Within ML-r2SCAN+rVV10, GaSeCl (Pnma) is found to have a hole mass of 1.33 m_e.